# Learned estimates of DFT results for known or invented materials

ML-DFT (r2SCAN) run on W3Ru2Al8Sr13O39 (space group #14) finished: estimated smallest direct gap = 1.3 eV
ML-DFT (r2SCAN) run on PdCu4Rh8 intermetallic (space group #139), neutral vacant Rh site (Va_Rh), Rh-rich finished: total magnetic moment change ΔM = 0.0 μB
ML-DFT (r2SCAN) run on gallium palladium telluride (Ga2Pd6Te) (space group #189) finished: T_vis of a 10 nm film = 23 %
ML-r2SCAN+rVV10 run on cadmium bismuth silicide (CdBi2Si) (space group #166) finished: average imaginary part of the interband relative permittivity (800–2500 nm) = 51
ML-DFT (r2SCAN) run on Ba8Sr2Zn intermetallic (space group #71) finished: reflectance (λ = 633 nm) = 60 %
ML-DFT (r2SCAN) run on Sr24Al5Ga15SiSn3 (space group Immm) finished: interband imaginary permittivity ε″ at 2 eV = 18
ML-r2SCAN+rVV10 with HSE06 band edges run on InSiSe3 (space group #162), vacant Se site (Va_Se), in the growth that favours it most (remark: further charges may be stable) finished: formation energy at the VBM for charge state -1 = 3.1 eV
ML-r2SCAN + spin-orbit coupling run on SrSbF5 (space group #14) finished: spin-splitting strength α in the conduction band = 0.000 eV Å